# Properties predicted by machine learning for known or invented materials

At the ML-r2SCAN+rVV10 shifted to the HSE06 gap level, SbSeAt (P3m1) shows a n(589 nm) of 5.0. At the ML-r2SCAN shifted to the HSE06 gap level, TmOHSe (P21/m) shows a n(589 nm) of 2.4. According to ML-r2SCAN+U shifted to the HSE06 gap, Rb3GdF6 (P21/c) has a n(589 nm) of 1.4. At the ML-r2SCAN shifted to the HSE06 gap level, Rh2CdO4 (Fd-3m) shows a n(589 nm) of 2.6. According to ML-r2SCAN shifted to the HSE06 gap, Li2Y3Be3AgSe9 (Pc) has a n(589 nm) of 2.6. According to an ML model of an independent-particle absorption spectrum (r2SCAN, shifted to HSE06's gap), YSr2SbO6 (P21/c) has a n(589 nm) of 1.9. According to ML-r2SCAN shifted to the HSE06 gap, MgGaIrO5 (P-1) has a n(589 nm) of 2.4. According to ML-r2SCAN shifted to the HSE06 gap, SrSi2O2N2 (C2) has a n(589 nm) of 1.8. According to ML-r2SCAN+rVV10 shifted to the HSE06 gap, Ca6As2PH3 (C2/m) has a n(589 nm) of 3.0. At the ML-r2SCAN+rVV10 shifted to the HSE06 gap level, C6H11BrO2 (P21/c) shows a n(589 nm) of 1.6. According to ML-r2SCAN+U shifted to the HSE06 gap, FeKAsF6 (C2) has a n(589 nm) of 1.5. According to ML-r2SCAN+rVV10 shifted to the HSE06 gap, C14H12CuGe4O4 (C2/c) has a n(589 nm) of 1.9. According to ML-r2SCAN shifted to the HSE06 gap, BeBa15H25F7 (P-6) has a n(589 nm) of 1.9. At the ML-r2SCAN shifted to the HSE06 gap level, Cd2RbAtO6 (R-3) shows a n(589 nm) of 2.0. At the ML-r2SCAN+rVV10 shifted to the HSE06 gap level, AuBiCd3K6Br18 (P-1) shows a n(589 nm) of 2.2. At the ML-r2SCAN+U shifted to the HSE06 gap level, TlKUBr6 (P-31c) shows a n(589 nm) of 1.8. At the ML-r2SCAN+U shifted to the HSE06 gap level, Na2GeO2Br (C2/m) shows a n(589 nm) of 1.8. According to ML-r2SCAN+U shifted to the HSE06 gap, SiCrP2O8 (P21/m) has a n(589 nm) of 1.6. According to ML-r2SCAN+rVV10 shifted to the HSE06 gap, Ag2Sr2SeSF2 (Pmma) has a n(589 nm) of 2.4. At the ML-r2SCAN+rVV10 shifted to the HSE06 gap level, AsCl5 (P63/mmc) shows a n(589 nm) of 2.0. At the ML-r2SCAN+rVV10 shifted to the HSE06 gap level, Ba2BrCl3 (C2/m) shows a n(589 nm) of 1.7. At the ML-r2SCAN shifted to the HSE06 gap level, LaGeSe3 (P21/c) shows a n(589 nm) of 3.1. According to ML-r2SCAN+U+rVV10 shifted to the HSE06 gap, CdTl2Br4Cl2 (C2/m) has a n(589 nm) of 2.2. According to ML-r2SCAN+rVV10 shifted to the HSE06 gap, ReCs2I6 (Fm-3m) has a n(589 nm) of 2.5.